Estimates, from a fitted model

Columns: ML-estimated Debye temperature Θ_D [K]; ML-estimated thermal conductivity [W/(m K)]
SrPtCa3 is 185 21.5
NdTiGe3 is 351 13.2
Rb0.04Cs0.96 is 40.7 18.7
Sr1.75Ca0.25YIrO6 is 421 2.38
SmAlCo4 is 341 14.9
Fe5Si0.81Ge0.19B2 is 551 12.2
Co17S15 is 449 10.3
Zr0.9Si0.1Sn2 is 305 20.6
Mn0.05Sr0.95O is 411 4.26
Gd(SnOs)2 (#139) is 235 12.8
SrBiS is 175 8.5
K6Zn4GeSb2O14 is 354 1.51
Rb5Te3 is 133 0.81
Re13O34 is 390 86
Cu10Si3 is 386 61
ZrGaF3 is 261 2.43